Machine-learning estimates, not calculations

compound	space group	system	theory	result
zinc oxide	-	Nb-for-Zn substitution complexed with a Li interstitial	ML-predicted HSE06	binding energy (positive if they attract) (Nb_Zn(+1) + Li_i(+1) + e⁻ → Nb_Zn–Li_i(+1)) -0.44 eV
β-gallium oxide	C2/m	O vacancy complexed with a vanadium interstitial	surrogate HSE06	binding energy (positive if they attract) (v_O(+2) + vanadium_i(+2) → v_O–vanadium_i(+4)) -0.99 eV
zirconium silicate	I4$_{1}$/amd	La-for-Zr substitution complexed with a Li-for-Si substitution	ML-HSE06	binding energy (positive if they attract) (between neutral defects) 1.52 eV
wurtzite GaN	P63mc	In on Ga's site next to interstitial Ni	ML-estimated HSE06	binding energy (positive if they attract) (between neutral defects) 0.11 eV
diamond-cubic Ge	Fd-3m	Te on Ge's site next to interstitial O	ML-predicted HSE06	binding energy (positive if they attract) (Te_Ge(+2) + O_i(0) → Te_Ge–O_i(+2)) 0.11 eV
monoclinic hafnium oxide	P2$_{1}$/c	B-for-Hf substitution complexed with a vanadium interstitial	surrogate HSE06	binding energy (positive if they attract) (B_Hf(-2) + vanadium_i(-1) → B_Hf–vanadium_i(-3)) 1.65 eV
c-boron arsenide	-	As antisite on the B site complexed with a W-for-B substitution	estimated HSE06	binding energy (positive if they attract) (between neutral defects) 0.48 eV
tetragonal germanium dioxide	-	La-for-Ge substitution complexed with a Ge vacancy	estimated HSE06	binding energy (positive if they attract) (La_Ge(0) + v_Ge(0) → La_Ge–v_Ge(0)) 2.62 eV
indium phosphide	-	F-for-P substitution complexed with a Ni interstitial	ML-estimated HSE06	binding energy (positive if they attract) (F_P(0) + Ni_i(0) → F_P–Ni_i(0)) 0.65 eV
IGZO	P2/m	Na-for-Zn substitution complexed with a Si-for-O substitution, ordered alloy	estimated HSE06	binding energy (positive if they attract) (Na_Zn(-1) + Si_O(+6) → Na_Zn–Si_O(+5)) 3.43 eV
wurtzite AlN	P63mc	Mn on Al's site next to Sn on Al's site	ML-predicted HSE06	binding energy (positive if they attract) (Mn_Al(0) + Sn_Al(+1) → Mn_Al–Sn_Al(+1)) 0.09 eV
rhombohedral LaAlO3	R-3c	Sc on Al's site next to Ta on Al's site	estimated HSE06	binding energy (positive if they attract) (Sc_Al(0) + Ta_Al(+2) → Sc_Al–Ta_Al(+2)) 0.11 eV